non-crystalline (Si$_{0.87}$Hf$_{0.13}$)O$_{2}$ by ML-r²SCAN with HSE06's shift (remark: a learned potential made the glass; this method failed a lab check) → predicted Tauc gap 6.6 eV
non-crystalline (Zr$_{0.63}$Si$_{0.37}$)O$_{2}$ by ML-r²SCAN with HSE06's shift (remark: a learned potential made the glass; this method failed a lab check) → predicted Tauc gap 5.4 eV
amorphous Sb17Ge15Si50S18 by ML-r²SCAN with HSE06's shift (remark: a learned potential made the glass; this method failed a lab check) → predicted Tauc gap 0.8 eV
non-crystalline Ta-Si-Nb-Hf-O (cation ratio Ta:Si:Nb:Hf = 41:33:14:12) by ML-r²SCAN with HSE06's shift (remark: a learned potential made the glass; this method failed a lab check) → predicted Tauc gap 4.7 eV
non-crystalline arsenic-phosphorus-tellurium-selenium (14 at.% As, 7 at.% P, 13 at.% Te and 66 at.% Se) by ML-r²SCAN with HSE06's shift (remark: a learned potential made the glass; this method failed a lab check) → predicted Tauc gap 1.2 eV
amorphous K63Ta37 oxide by ML-r²SCAN with HSE06's shift (remark: a learned potential made the glass; this method failed a lab check) → predicted Tauc gap 4.9 eV
non-crystalline Al$_{42}$B$_{1.7}$O$_{37.7}$N$_{18.6}$ by ML-r²SCAN with HSE06's shift (remark: a learned potential made the glass; this method failed a lab check) → predicted Tauc gap 4.6 eV
non-crystalline Si-B-Al-Ba-O (cation ratio Si:B:Al:Ba = 54:21:14:11) by ML-r²SCAN with HSE06's shift (remark: a learned potential made the glass; this method failed a lab check) → predicted Tauc gap 6.9 eV